hexagonal Ti₂GaN(0001) on a hexagonal NbSi₂(101̄0) substrate by ML-r2SCAN+rVV10 (remark: this method failed a lab check) → interfacial work of separation 4.7 J/m2
amorphous La73P27 oxynitride with 63% N by ML-r2SCAN with HSE06's shift (remark: a learned potential made the glass; this method failed a lab check) → predicted optical band gap Eg from the Tauc plot 3.0 eV
ZnScGaO₄ [P2₁/m] by ML-PBE0 → static dielectric constant ε0 15
a-Hf₁₃.₃W₇.₁Sn₅.₃Te₅.₃O₆₉ by ML-r2SCAN+rVV10 (remark: a learned potential made the glass) → ΔE_form -2.6 eV atom⁻¹
Ba₃Au₃Sn [C2/m] by ML-r2SCAN → formation energy -0.8 eV atom⁻¹
Ba8Hf7ZrO24 [Pm-3m] by ML-r2SCAN → B0 170 GPa
Sc₄ZrO [C2/m] by ML-PBEsol → predicted bandgap 0.0 eV
HfAuZn₄ [Cmcm] by ML-r2SCAN → B0 117 GPa
Hf₂Cu₃Ag₃P₃Ru₄Se₂₄ [P1] by ML-r2SCAN → intrinsic resistivity at 300 K 244 μΩ cm
a-Si₂₃.₁La₁₀.₅K₁.₄Mg₁.₁O₆₃.₈ by ML-r2SCAN+rVV10 (remark: a learned potential made the glass) → ΔE_form -3.2 eV atom⁻¹
a-La₁₇.₂Hf₈Si₆.₅Zr₆.₅O₅₀.₁N₁₁.₈ by ML-r2SCAN+rVV10 (remark: a learned potential made the glass) → ΔE_form -3.2 eV atom⁻¹
amorphous Al44Co36C20 at 2.101 g/cm³ by ML-r2SCAN+rVV10 (remark: a learned potential made the glass) → ΔE_form 0.2 eV atom⁻¹
Zn₇NiH₁₆O₁₆ [P3̄m1] by ML-r2SCAN+rVV10 (remark: without LO-TO splitting) → highest phonon wavenumber at q = 0 (without LO–TO splitting) 3775 cm^-1
PtCeO₄ [I4₁md] by ML-r2SCAN → isotopically pure average lattice thermal conductivity at 300 K (r2SCAN, BTE) 12 W/m·K
LiAl₂PN₄ [Pmn2₁] by ML-r2SCAN+rVV10 (remark: without LO-TO splitting) → highest phonon wavenumber at q = 0 (without LO–TO splitting) 1009 cm^-1
La₅Mn₅AuN₈ [P4̄m2] by ML-r2SCAN → formation energy -1.1 eV atom⁻¹